Surrogate-model predictions

Within ML-predicted r²SCAN, the Co–vacancy pair moving on the Si sublattice in CSi (P6₃mc) (4H, 2+ charge state) is found to have a migration barrier of 4.75 eV. The Y–vacancy pair (Y_Ge–V_Ge) in α-Ge was studied in estimated HSE (remark: shallow levels aren't counted), where its transition level above valence band (-2/-3) equals 0.57 eV.